Estimates, from a fitted model

Columns: ML-estimated elastic constant C44 [GPa]; ML-estimated elastic modulus [gigapascals]; ML-estimated melting point [K]
Ti0.2Si0.8 = 80, 244, 1487
Pd2Sc = 65, 142, 1734
Sr0.3La1.7CuO4 = 72, 182, 1950
Ta2MgPb3O9 = 76, 154, 1596
Pr0.25Nd0.75 = 16.7, 41.0, 1200
PdCsBr3 = 6.8, 16.0, 772
BaNaF3 = 28.7, 74, 1278
YV6Ge6 = 101, 249, 1805
MnYbAsO = 39.5, 97, 1630
Al3S4 = 48.6, 115, 1303
SnCs2Br5Cl = 6.9, 14.4, 805
Mo3PtRh = 105, 308, 1952
RbSrF3 = 16.3, 55, 1373
BiGd3 = 25.7, 67, 1818
Re0.18Rh0.82 = 171, 412, 2213
Ni0.12Pt0.88 = 97, 204, 1813